Estimates from a network trained on simulations for materials that may not exist

Mg₃BaO₄ in P4/mmm, tetragonal; ML-r²SCAN; vibrational free energy (298 K): 33 meV/atom
KBNO4F in P-1; ML-r²SCAN; vibrational free energy (298 K): 70 meV/atom
Zn₂CoF₆ in Cmce, orthorhombic; ML-r2SCAN+U; vibrational free energy (298 K): 14 meV/atom
K₂Ag₂GeTe₄ in Fddd, orthorhombic; ML-r²SCAN; vibrational free energy (298 K): -73 meV/atom
CeGeSn in Pmm2; ML-r²SCAN; vibrational free energy (298 K): -55 meV/atom
MgIrIn₂ in Cmcm, orthorhombic; ML-r²SCAN; vibrational free energy (298 K): -39 meV/atom
MgLiO₂ in Pna2₁, orthorhombic; ML-r²SCAN; vibrational free energy (298 K): 57 meV/atom
MoTe in Pnma; ML-r²SCAN; vibrational free energy (298 K): -31 meV/atom
ZrAg₂P₂ in P-3m1, trigonal; ML-r²SCAN; vibrational free energy (298 K): -26 meV/atom
LaAlSe₃ in Cmc2₁, orthorhombic; ML-r2SCAN+rVV10; vibrational free energy (298 K): -32 meV/atom
Na₃Rh₃GeO₈ in R-3m, rhombohedral; ML-r²SCAN; vibrational free energy (298 K): 45 meV/atom
HgMoO₄ (mercury(II) molybdate) in P2₁/c, monoclinic; ML-r²SCAN; vibrational free energy (298 K): 20 meV/atom
CsSCP in Pnma, orthorhombic; ML-r2SCAN+rVV10; vibrational free energy (298 K): -6 meV/atom
CdRhCrO₄ in Imma, orthorhombic; ML-r2SCAN+U; vibrational free energy (298 K): 46 meV/atom
IrSbSeS₂ in C2/m, monoclinic; ML-r2SCAN+rVV10; vibrational free energy (298 K): -11 meV/atom
SrCoO₃ (strontium cobaltite) in Pna2₁, orthorhombic; ML-r²SCAN; vibrational free energy (298 K): 37 meV/atom